Values estimated by a neural network for possibly hypothetical materials (not calculations).

YAlSe3 [No. 6] by ML-r²SCAN+D4 -> predicted bandgap energy 1.94 eV